## Cs3BaRa3C3S9F5 (P63mc, #186)
ML-r²SCAN results
bulk modulus: 25.1 GPa

## tetragonal MoSi2 (110) contact to cubic KZnF3 (110)
ML-r2SCAN+rVV10 with HSE06 band edges results
remark: this method failed a lab check
electron barrier: 1.91 eV

## film of amorphous Al0.5Hf0.5O1.07N0.46 on Ga2AsP
ML-r2SCAN with hybrid band edges results
remark: a learned potential made the glass; this method failed a lab check
electron barrier: 1.30 eV

## tetragonal TaMoN (001) contact to orthorhombic PbCl2 (001), coincidence cell 4
ML-r2SCAN+rVV10 with HSE06 band edges results
remark: this method failed a lab check
electron barrier: 0.33 eV

## BaBeTe2(11-1) slab (C2/c, #15), from the bulk band edges
ML-HSE06 results
ionization potential: 4.80 eV

## Cs3KSr4Bi4Te4O24 (P-42m)
ML-PBEsol results
predicted band gap: 1.20 eV

## MgBeTe2 (P2/m)
ML-r2SCAN+rVV10 results
bulk modulus: 40.8 GPa

## hexagonal Dy (0001)/tetragonal CuGaS2 (110)
ML-r2SCAN+rVV10 results
remark: this method failed a lab check
work of separation: 2.69 J/m²